Surrogate-model predictions

We ran estimated DFT-r2SCAN on diffusion of silicon-site arsenic via silicon vacancies in fluorite-type CoSi$_2$ and found that its migration barrier is 1.98 eV.
We ran ML-estimated DFT-HSE06 on diffusion of interstitial tantalum in rutile TiO$_2$ (charge state +3) and found that its migration barrier is 1.73 eV.
We ran estimated DFT-r2SCAN on N migration by the vacancy mechanism in ZrO2 (P21/c) (monoclinic, on O's site, paired with a vacancy of O, charge +3) and found that its migration barrier is 1.83 eV.
When diffusion of germanium-site beryllium via germanium vacancies in rutile GeO$_2$ (charge state -6) is calculated with ML-predicted DFT-r2SCAN, the migration barrier is 2.25 eV.